Calculated results with some random noise added

* beta-Ga2O3, one C atom in place of a host O atom and Mg substituting for Ga side by side: approximate HSE06 (remark: the host may rearrange around C_O–Mg_Ga(+1)) transition level above valence band (+2/+1) 2.27 eV
* hexagonal La2O3, nearest-neighbour configuration of one Zr atom in place of a host La atom and the V_O defect: approximate HSE06 transition level above valence band (+1/-2) 4.82 eV
* β-Si3N4, Si vacancy beside the N vacancy: approximate HSE06 ε(0/-1) above the valence band maximum 1.89 eV
* diamond, sulfur replacing a carbon atom paired with sulfur substituting for carbon: approximate HSE06 (remark: S_C–S_C(+3) may not be converged) +3/+2 level relative to the VBM 0.49 eV
* alpha-Al2O3, complex of the O vacancy and a vacant O site: approximate HSE06 (+1/0) level measured from the valence band maximum 4.24 eV
* m-ZrO2, Ge_Zr-F_i complex: approximate HSE06 (remark: Ge_Zr–F_i can rearrange into a lower defect) energy of the -1/-3 transition above the valence band top 4.11 eV
* germanium, C substituting for Ge immediately neighbouring C substituting for Ge: approximate HSE06 -2/-3 thermodynamic level (from VBM) 1.08 eV
* rhombohedral perovskite LaAlO3, complex of a Ca_La substitution and Sr replacing a La atom: approximate HSE06 transition level above valence band (0/-1) 0.25 eV
* α-quartz SiO2, C_Si substitutional defect in the first coordination shell of one K atom in an interstitial position: approximate HSE06 thermodynamic +2/+1 level above the valence band 1.08 eV
* w-AlN, O on N's site next to Zr on Al's site: approximate HSE06 ε(+2/+1) referenced to the valence band edge 3.17 eV
* polar orthorhombic HfO2 [Pca21], Sc on Hf's site next to Ta on Hf's site: approximate HSE06 (remark: some electrons of Sc_Hf–Ta_Hf(-4) may be the host's own; some electrons of Sc_Hf–Ta_Hf(-5) may be the host's own; Sc_Hf–Ta_Hf(-5) may not be converged) -4/-5 charge-state transition energy above the VBM 5.38 eV
* zinc-blende GaP, V_P-H_i pair: approximate HSE06 (remark: v_P–H_i can rearrange into a lower defect) ε(+2/0) referenced to the valence band edge 1.22 eV
* 2H-WSe2, W vacancy: approximate HSE06 (remark: at or just beyond a band edge in HSE06) ε(+1/0) referenced to the valence band edge -0.14 eV
* sinoite (Si2N2O), C_N-V_N pair: approximate HSE06 (remark: C_N–v_N(+1) can rearrange into a lower defect; C_N–v_N(0) can rearrange into a lower defect; C_N–v_N can rearrange into a lower defect) ε(+1/0) referenced to the valence band edge 1.67 eV
* Hf0.5Zr0.5O2 in hafnia's polar orthorhombic form, with Hf and Zr in alternate (001) planes, complex of substitutional lanthanum on the zirconium sublattice and nitrogen on the oxygen site: approximate HSE06 (remark: La_Zr–N_O(+4) has rearranged away from the named sites; La_Zr–N_O(+4) may not be converged) thermodynamic charge transition level (+4/+2) from the valence band 1.26 eV
* 4H-SiC, first-neighbour pair formed by B on the C sublattice and substitutional B on the C site: approximate HSE06 transition level above valence band (0/-1) 0.47 eV
* cubic ZnS, Al on Zn's site next to a vacancy of S: approximate HSE06 +1/-1 level relative to the VBM 2.78 eV
* hafnon, HfSiO4, first-neighbour pair formed by the Al-on-Si substitution and substitutional La on the Hf site: approximate HSE06 (remark: Al_Si–La_Hf can rearrange into a lower defect) transition level above valence band (-1/-2) 2.06 eV
* InGaZnO4 [P2/m], complex of a single Zn vacancy and the V_Zn defect at nearest-neighbour separation, an ordered alloy: approximate HSE06 (remark: v_Zn–v_Zn(-4) may not be converged; v_Zn–v_Zn can rearrange into a lower defect) energy of the -3/-4 transition above the valence band top 2.15 eV
* cassiterite (SnO2), one Al atom in place of a host Sn atom paired with Ga substituting for Sn at nearest-neighbour distance: approximate HSE06 (remark: the host may rearrange around Al_Sn–Ga_Sn(+1); a lower state of Al_Sn–Ga_Sn(+1) may be missing) transition level for +1/-1 relative to the VBM 0.93 eV
* bixbyite In2O3, single Zn atom replacing In and Zn at a site normally held by In side by side: approximate HSE06 (remark: the host may rearrange around Zn_In–Zn_In(+1)) transition level above valence band (+1/0) 0.43 eV
* c-BN, C_N substitution: approximate HSE06 position of the 0/-1 level above the VBM 1.37 eV
* silicon, extra Co atom between lattice sites next to a single Zn atom replacing Si: approximate HSE06 transition level above valence band (0/-1) 0.31 eV
* fluorite CaF2, substitutional Na on the Ca site adjacent to one Na atom in place of a host Ca atom: approximate HSE06 transition level above valence band (-1/-2) 1.77 eV